Neural-network predictions for known or invented materials:

[ML-HSEsol] Ba2SbBr in R-3m, #166: high-frequency relative permittivity = 5.8
[ML-r²SCAN] BaZn(SeO4)2 in R-3: shear modulus = 31 GPa
[ML-r²SCAN+rVV10] CrSi2N4 in Fd-3m, (311) surface: E_surf = 2.4 J/m²
[ML-r²SCAN] La2Ni4ZnSi in P-3m1: bulk modulus B = 100 GPa